1. YScWO6 (space group P-31c): ML-DFT (r2SCAN) second-order elastic constant C11 301 GPa